Calculated results with some random noise added

| Crystal | System | Functional | Remark | Binding energy (positive if they attract) (Fermi level at the conduction band's bottom) [eV] |
|---|---|---|---|---|
| m-HfO2 | Mg–F complex (Mg_Hf–F_i) | approximate HSE06 | Mg_Hf–F_i can rearrange into a lower defect; F_i can rearrange into a lower defect | 0.06 |